Estimates, from a fitted model

# ML-estimated bulk modulus [GPa]; ML-estimated Debye temperature [K]; ML-estimated room-temperature thermal conductivity [W/mK]; ML-estimated formation enthalpy [eV per atom]; ML-estimated melting temperature T_m [K]
Bi2Zn2Li2P6O21, 77 420 1.5 -2.2 1200
Ga2Mo3C, 203 350 11 -0.15 1600
Te6AsP5, 30.1 190 1.2 0.01 650
Ba2SbAsS5, 30.3 220 0.71 -1.2 1100
CrAs2 (chromium diarsenide), 121 430 6.4 -0.22 1300
Y0.992La0.008As0.99P0.01O4, 142 490 10 -2.7 1900
Ba0.1Ir0.9, 237 300 31 -0.07 2400
GeMoO4, 221 620 7.6 -2.0 1500
CuLaSbO (No. 129), 83 260 4.9 -1.9 1700
GdO (gadolinium monoxide), 150 370 16 -3.1 2800
Mn4P2O9, 108 490 2.9 -2.4 1600
Zr4Cu3CaO12, 190 570 2.8 -2.9 2100
Ru3P (No. 82), 268 340 7.4 -0.32 1800
Al0.6675Ni0.2225B2, 183 880 65 -0.20 1700
Al0.5282Si0.0108Nb3Te4, 67 220 1.6 -0.54 1600
K2Ce3ZnAg3Ge4, 47.1 210 2.3 -0.55 1300
Zn3Be2SeS4, 84 390 5.0 -1.1 1700
EuPt6, 194 240 26 -0.43 2100
SiNi0.15Co1.85, 205 490 9 -0.45 1500
Gd2Co12Sb7, 127 320 4.9 -0.33 1500
Ga15Ti2Tb2Si14, 88 390 15 -0.23 1000
Al0.09Fe0.91O2H, 135 580 6.3 -1.6 1200
Na3Ti4Ir3CO10, 137 390 2.2 -2.2 1500
TiB2S5, 24.2 320 3.6 -0.9 950
GaI, 19.9 150 1.1 -0.43 590
AgGe2P3, 80 340 3.8 -0.06 1000
WAu12 (No. 225), 161 150 32 0.14 1200
ZrH0.6525C0.2175, 126 390 18 -0.68 1900
XeCl2 (xenon dichloride), 7.7 120 1.5 -0.16 300
Ta2Zr, 143 180 16 -0.05 2400
Ce2Ca11N10, 84 440 3.3 -1.2 1700
CoGdO3, 177 460 5.6 -2.6 2000